Estimates from a network trained on simulations (not first-principles results).

crystal & symmetry & system & functional & result \\
\hline
MgCd3O4 & P-43m & Mg migration by the interstitial mechanism, charge: 2, path: the easiest & ML-HSE06 on a learned potential's paths & activation barrier for hopping 1.37 eV \\
Bi2P2Sb3Se16V & No. 2 & - & ML-r2SCAN+U & ΔH_f -0.34 eV per atom \\
C20H26N4 & P-1 & neutral N vacancy, N-rich & ML-r2SCAN meta-GGA & E_f 1.42 eV \\
Cr4FeS8Zn & No. 216 & - & ML-r2SCAN+U and HSE06 & ε_inf 8.1 \\